# Properties predicted by machine learning for known or invented materials (not calculations)

When W at the Ta position in argyrodite-type Ag7TaS6 (Pc) is calculated with ML-r²SCAN with HSE06 band edges (remark: further charges may be stable), the (0/-) defect level above the top of the valence band is 1.74 eV.

When a H interstitial in Bi14Mo5O36 (C2) is calculated with ML-r²SCAN with HSE06 band edges (remark: further charges may be stable), the (0/-) defect level above the top of the valence band is 3.22 eV.

We ran ML-DFT (r2SCAN) on Re at the Al position in Al2O3 (Ia-3) (remark: further charges may be stable) and found that its (0/-) defect level above the top of the valence band is 6.01 eV.

We ran ML-r²SCAN with HSE06 band edges on Dy at the Ni position in NiZn3Se4 (I-42m) (remark: further charges may be stable; 4f levels left out) and found that its (0/-) defect level above the top of the valence band is 1.71 eV.

When N at the Sb position in CdGaSbSe (R3m) is calculated with ML-r²SCAN+rVV10 with HSE06 band edges (remark: further charges may be stable), the (0/-) defect level above the top of the valence band is 1.03 eV.

When Mg vacancy in MgCdSe2 (Pna21) is calculated with ML-r²SCAN+rVV10 with HSE06 band edges (remark: further charges may be stable), the (0/-) defect level above the top of the valence band is 1.15 eV.

We ran ML-hybrid DFT (HSE06) on Br at the Se position in Ba2B4Se13 (P21/c) (remark: further charges may be stable) and found that its (0/-) defect level above the top of the valence band is 0.94 eV.

We ran ML-r²SCAN with HSE06 band edges on C at the O position in MoP2O6 (P21/m) (remark: further charges may be stable) and found that its (0/-) defect level above the top of the valence band is 1.90 eV.

When Sn at the In position in CuInSiS4 (I-4) is calculated with ML-r²SCAN with HSE06 band edges (remark: further charges may be stable), the (0/-) defect level above the top of the valence band is 1.84 eV.

When a Te vacancy defect in ZnTe (R-3m) is calculated with ML-hybrid DFT (HSE06) (remark: further charges may be stable), the (0/-) defect level above the top of the valence band is 1.27 eV.

We ran ML-DD-RSH-CAM on Sn on Te's site in MgSn3Te4 (P-43m) (remark: further charges may be stable) and found that its (0/-) defect level above the top of the valence band is 0.20 eV.

When Mg at the Al position in ordered LiGa0.5Al0.5Se2 (I-4) is calculated with ML-hybrid DFT (HSE06) (remark: further charges may be stable), the (0/-) defect level above the top of the valence band is 0.55 eV.

When N at the Se position in AgGaTeSe (Cc) is calculated with ML-hybrid DFT (HSE06) (remark: further charges may be stable), the (0/-) defect level above the top of the valence band is 0.03 eV.

When interstitial H in PdN2S2 (C2/m) is calculated with ML-DD-RSH-CAM (remark: further charges may be stable), the (0/-) defect level above the top of the valence band is 2.03 eV.

We ran ML-r²SCAN with HSE06 band edges on Al at the Cd position in CdS (F-43m) (remark: further charges may be stable) and found that its (0/-) defect level above the top of the valence band is 2.52 eV.

We ran ML-hybrid DFT (HSE06) on a Be vacancy defect in Ag2BeTiSe4 (I-4) (remark: further charges may be stable) and found that its (0/-) defect level above the top of the valence band is 0.48 eV.

When a N antisite on the Ga site in ordered Sc0.125Ga0.875N (Cm) is calculated with ML-hybrid DFT (HSE06) (remark: further charges may be stable), the (0/-) defect level above the top of the valence band is 2.42 eV.

We ran ML-hybrid DFT (HSE06) on a Sb interstitial in Ga7FeSb8 (F-43m) (remark: further charges may be stable) and found that its (0/-) defect level above the top of the valence band is 0.56 eV.

We ran ML-hybrid DFT (HSE06) on N at the S position in MgS (R3m) (remark: further charges may be stable) and found that its (0/-) defect level above the top of the valence band is 1.31 eV.

We ran ML-r²SCAN with HSE06 band edges on Zn on La's site in La2MgPtO6 (P21/c) (remark: further charges may be stable) and found that its (0/-) defect level above the top of the valence band is 0.65 eV.

We ran ML-hybrid DFT (HSE06) on N on Te's site in WTe2 (P63/mmc) (remark: further charges may be stable) and found that its (0/-) defect level above the top of the valence band is 0.46 eV.

When Li on Mg's site in Mg2HgS3 (Fdd2) is calculated with ML-r²SCAN with HSE06 band edges (remark: further charges may be stable), the (0/-) defect level above the top of the valence band is 0.69 eV.

When As on S's site in ZnInAsS (R3m) is calculated with ML-hybrid DFT (HSE06) (remark: further charges may be stable), the (0/-) defect level above the top of the valence band is 0.01 eV.

We ran ML-r²SCAN with HSE06 band edges on Ge at the S position in CuMg2AlS4 (I-42m) (remark: further charges may be stable) and found that its (0/-) defect level above the top of the valence band is 2.12 eV.

When Hf at the Ac position in AcCl3 (P63/m) is calculated with ML-r²SCAN+rVV10 with HSE06 band edges (remark: further charges may be stable), the (0/-) defect level above the top of the valence band is 5.50 eV.

We ran ML-hybrid DFT (HSE06) on a Te vacancy defect in Ag2Al2Te3O (C2) (remark: further charges may be stable) and found that its (0/-) defect level above the top of the valence band is 1.27 eV.

We ran ML-hybrid DFT (HSE06) on Fe at the O position in BaTiO3 (I4/mcm) (remark: further charges may be stable) and found that its (0/-) defect level above the top of the valence band is 2.87 eV.

We ran ML-r²SCAN with HSE06 band edges on a C antisite on the N site in C16H24N6O8 (P-1) (remark: further charges may be stable) and found that its (0/-) defect level above the top of the valence band is 2.79 eV.

We ran ML-hybrid DFT (HSE06) on Co on Mg's site in MgCd3Te4 (Amm2) (remark: further charges may be stable) and found that its (0/-) defect level above the top of the valence band is 1.70 eV.

We ran ML-r²SCAN+rVV10 with HSE06 band edges on K at the Ca position in CaTe (P213) (remark: further charges may be stable) and found that its (0/-) defect level above the top of the valence band is 0.30 eV.

When P on Al's site in BAl3P4 (P-43m) is calculated with ML-hybrid DFT (HSE06) (remark: further charges may be stable), the (0/-) defect level above the top of the valence band is 2.01 eV.

We ran ML-hybrid DFT (HSE06) on a Mn vacancy defect in RbNaCoMnSe3 (P21/m) (remark: further charges may be stable) and found that its (0/-) defect level above the top of the valence band is 0.83 eV.